Estimates, from a fitted model

ML-estimated C11 [GPa]
cubic Ca0.0148Mn0.4782Fe2.473O4 (calcium manganese iron oxide) (No. 227) | 242
cubic K-Li compound K0.03Li0.97 (No. 229) | 12.3
W2NiLa2Mn2O12 | 220
Cu2SiO4 | 266
HoW6Ge5Ga | 343
Mg0.08Al2Zn0.74Fe0.036Co0.144O4 | 291
Y2Ho2Hf2SeO9 | 248
As0.85P0.15 | 123